Estimates for ideal, clean interfaces

With ML-predicted r²SCAN+rVV10, we obtain for Pd₂Ge(10-10) (P-62m) with a Sn(100) (I4₁/amd) overlayer a W_sep of 2.05 J m-2.
With ML-predicted r²SCAN+rVV10, we obtain for Y₂C₃(100) (I-43d) with a BaNbO₃(100) (Pm-3m) overlayer a W_sep of 2.14 J m-2.
Calculations on Cmcm BaPd(111) on Pnma NiGe(101) with ML-predicted r²SCAN+rVV10 yield a W_sep of 2.13 J m-2.
With ML-predicted r²SCAN+rVV10, we obtain for P63/mmc Ru(10-10) on P63/mmc Ti3AlC2(0001) a W_sep of 5.83 J m-2.
With ML-predicted r²SCAN+rVV10, we obtain for ZrNi₃(0001) (P6₃/mmc) with a Pt(111) (Fm-3m) overlayer a W_sep of 4.82 J m-2.
With ML-predicted r²SCAN+rVV10, we obtain for Fm-3m HfC(100) on P63/mmc PtSn(10-10) a W_sep of 1.72 J m-2.
With ML-predicted r²SCAN+rVV10, we obtain for CuGaSe₂(110) (I-42d) with a TaP(001) (I4₁md) overlayer (remark: this method failed a lab check: work of separation) a W_sep of 2.89 J m-2.
Calculations on Pa-3 PdSb2(110) on F-43m CdTe(110) with ML-predicted r²SCAN+rVV10 (remark: this method failed a lab check: work of separation) yield a W_sep of 0.85 J m-2.
With ML-predicted r²SCAN+rVV10, we obtain for K₂Se₃(110) (Cmc2₁) with a DyH₂(111) (Fm-3m) overlayer (remark: this method failed a lab check: work of separation) a W_sep of 1.11 J m-2.
Calculations on TiO₂(100) (P4₂/mnm) with a Dy(10-10) (P6₃/mmc) overlayer with ML-predicted r²SCAN+rVV10 (remark: this method failed a lab check: work of separation) yield a W_sep of 2.66 J m-2.
Calculations on Ag(100) (Fm-3m) with a LaPd₃(111) (Pm-3m) overlayer with ML-predicted r²SCAN+rVV10 yield a W_sep of 2.17 J m-2.
Calculations on P21212 Pd7Se4(100) on Fm-3m Au(111) with ML-predicted r²SCAN+rVV10 yield a W_sep of 1.88 J m-2.
With ML-predicted r²SCAN+rVV10, we obtain for P-6m2 WC(10-10) on P-43m Cu3TaSe4(100) (remark: this method failed a lab check: work of separation) a W_sep of 1.06 J m-2.
With ML-predicted r²SCAN+rVV10, we obtain for the SrF₂(110) (fluorite structure)/Ni(111) interface (remark: this method failed a lab check: a work of adhesion's change between two substrates) a W_sep of 0.53 J m-2.
Calculations on HgCdTe₂(001) (P-4m2) [zincblende (100)] with a CdS(10-10) (P6₃mc) overlayer with ML-predicted r²SCAN+rVV10 yield a W_sep of 0.34 J m-2.
With ML-predicted r²SCAN+rVV10, we obtain for P42/mnm TaO2(100) on P63/mmc CuAlO2(11-20) (remark: this method failed a lab check: work of separation) a W_sep of 1.49 J m-2.